Estimated by a model fitted to DFT

bulk 2H-WSe2, F-on-Se substitution next to Mn at an interstitial site by ML-HSE06 -> binding energy of the neutral pair 1.25 eV
Si (Fd3̄m), interstitial vanadium diffusion, diamond-cubic, singly positive by estimated HSE06 -> migration barrier 1.4 eV
alpha-GaN, single Ti atom replacing Ga and a single Ca atom replacing Ga side by side by ML-predicted HSE06 -> reaction energy gain for Ca_Ga(0) + Ti_Ga(+1) → Ca_Ga–Ti_Ga(+1) 0.37 eV
α-quartz SiO2, missing oxygen atom next to an extra, interstitial potassium atom by ML-HSE06 (remark: shallow levels aren't counted) -> thermodynamic charge transition level (+1/0) from the valence band 6.05 eV
zinc-blende SiGe (F-43m), Sn at a site normally held by Ge with the Bi_Ge substitutional defect as its nearest neighbour, an ordered alloy by ML-estimated HSE06 -> reaction energy gain for Bi_Ge(+1) + Sn_Ge(0) → Bi_Ge–Sn_Ge(+1) -0.03 eV
C-type Y2O3, complex of one N atom in place of a host O atom and substitutional B on the Y site at nearest-neighbour separation by ML-HSE06 (remark: shallow levels aren't counted) -> +3/+2 thermodynamic level below the CBM 3.59 eV
hexagonal La2O3, single C atom replacing La adjacent to Mg at a site normally held by La by surrogate HSE06 (remark: shallow levels aren't counted) -> +4/+3 charge-state transition energy above the VBM 0.35 eV
SiC (P63mc), Zr migration by the interstitial mechanism, 4H, charge +2 by ML-r2SCAN -> migration energy 2.36 eV
diamond-cubic Ge (Fd-3m), Cl atom at an interstitial site beside Te in place of one Ge atom by ML-estimated HSE06 -> binding energy (positive if they attract) (Te_Ge(+2) + Cl_i(0) + e⁻ → Te_Ge–Cl_i(+1)) 0.73 eV
θ-Al2O3, Re_Al + V_Al complex with charge -2 by estimated HSE06 -> kinetic barrier to long-range diffusion 3 eV
beta-Ga2O3, V_Ga-V_Ga complex by surrogate HSE06 (remark: shallow levels aren't counted) -> ε(-3/-4) above the valence band maximum 2.5 eV
fcc Rh, As_Rh–V_Rh pair by ML-estimated r2SCAN -> migration barrier 1.47 eV
monoclinic HfO2 (P21/c), Si on O's site next to a vacancy of O by ML-HSE06 -> binding energy (positive if they attract) (Si_O(+6) + v_O(+2) → Si_O–v_O(+8)) -2.11 eV
wurtzite AlN (P63mc), Sr on Al's site next to interstitial Be by estimated HSE06 (remark: shallow levels aren't counted) -> transition level above valence band (+1/-1) 4.59 eV
zinc-blende ZnS, first-neighbour pair formed by the In-on-Zn substitution and the Ge_Zn substitutional defect by estimated HSE06 (remark: shallow levels aren't counted) -> +1/0 level, VBM-referenced 3.15 eV
bixbyite In2O3, Mo substituting for In beside Ca substituting for In by ML-predicted HSE06 -> complex binding energy for total charge +1 0.97 eV
wurtzite ZnO, first-neighbour pair formed by P on the O sublattice and a single O atom replacing Zn by ML-estimated HSE06 -> binding energy evaluated at mid-gap 3.41 eV
zinc-blende GaAs (F-43m), first-neighbour pair formed by substitutional Sc on the Ga site and substitutional O on the As site by ML-HSE06 -> fixed-charge binding energy for O_As(+1) + Sc_Ga(0) → O_As–Sc_Ga(+1) 0.75 eV
rhombohedral perovskite LaAlO3, Mo in place of one Al atom beside substitutional Mn on the La sublattice by ML-predicted HSE06 (remark: shallow levels aren't counted) -> E(0/-1) − E_VBM 4.07 eV
monoclinic ZrO2, Y on Zr's site next to interstitial N by ML-estimated HSE06 (remark: shallow levels aren't counted) -> location of ε(+3/+2) above the valence band edge 0.25 eV
bulk 2H-MoS2, Ge on Mo's site next to Nb on Mo's site by surrogate HSE06 -> stabilization energy of the pair in Ge_Mo(-1) + Nb_Mo(-1) → Ge_Mo–Nb_Mo(-2) -0.44 eV
cuprite (Cu2O), 1NN complex of a single Al atom replacing Cu with one Y atom in place of a host Cu atom by ML-HSE06 -> charge-conserving binding energy for Al_Cu(+1) + Y_Cu(+1) → Al_Cu–Y_Cu(+2) -0.02 eV
zircon, ZrSiO4, La on Si's site next to Li on Zr's site by surrogate HSE06 (remark: shallow levels aren't counted) -> -2/-3 level relative to the VBM 2.48 eV
BAs, +3 state of interstitially diffusing Sb, zinc-blende by ML-predicted HSE06 -> migration enthalpy 2.72 eV